Ca3Ac3Hf6Mo2N15 [I-4]; ML-r2SCAN meta-GGA; shear modulus of elasticity 102 GPa
Ru(11-20)–GaSe monolayer interface; ML-r²SCAN+rVV10; rigid work of separation 1.56 J/m2